Estimates, from a fitted model

Columns: ML-estimated energy of formation [eV/atom]; ML-estimated linear thermal expansion coefficient [10⁻⁶/K]; ML-estimated Young's modulus [GPa]
CuRuF6 = -1.87 22.3 47.5
Y5Ni2 = -0.28 14.2 47.9
Er6Ni2Si = -0.50 13.2 75
Hg(NO3)2 = -0.31 28.2 20.7
NaRh2(As2O7)2 = -1.36 9.7 97
LiGa5S8 (Fd-3m, no. 227) = -0.98 12.9 78
WO2.64F0.36 (Pm-3m, no. 221) = -2.27 5.1 192
InV = -0.04 11.2 153
SrZrAs2 = -1.29 12.5 111
Sr2Nb2Ag3N3O16 = -1.53 16.8 58
CaNiAs2O7 = -1.90 10.3 114
NaPrCl4 = -2.52 25.1 31.2
Ti3H8 = -0.34 14.4 120
Gd2O11Si4 = -3.40 6.9 125
CoSe2N5 = 0.48 24.5 29.5
RbNa2CN2 = -0.46 28.1 37.2